{"compound": "InAlGeSeN₂O", "space_group": "#2", "method": "ML-PBEsol+U", "static εr": 9.4}
{"compound": "MoAlHoO₆", "space_group": "#149", "method": "ML-r²SCAN", "static εr": 30.9}
{"compound": "AlGeSe₃", "space_group": "#162", "method": "ML-r2SCAN and r2SCAN+rVV10", "static εr": 11.3}
{"compound": "CoBa₂Ge₂O₇", "space_group": "#113", "method": "ML-r2SCAN+U and HSE06", "static εr": 8.7}
{"compound": "BePSeS₂", "space_group": "#4", "method": "ML-r2SCAN and r2SCAN+rVV10", "static εr": 6.9}
{"compound": "CaNa₂GeO₄", "space_group": "#31", "method": "ML-r2SCAN and HSE06", "static εr": 6.10}
{"compound": "RbSbS₂", "space_group": "#166", "method": "ML-r2SCAN+rVV10 and HSE06", "static εr": 77}
{"compound": "Cd₃MgO₄", "space_group": "#65", "method": "ML-r2SCANh", "static εr": 18.2}
{"compound": "Na3ReO5", "space_group": "P3121", "method": "ML-r²SCAN", "static εr": 8.4}
{"compound": "W₃Sr₅O₁₄", "space_group": "#14", "method": "ML-r2SCAN+U and HSE06", "static εr": 32.0}
{"compound": "Li₆KAsO₆", "space_group": "#166", "method": "ML-r²SCAN", "static εr": 8.8}
{"compound": "MgRbB₂TeF₁₃", "space_group": "#1", "method": "ML-r²SCAN", "static εr": 5.84}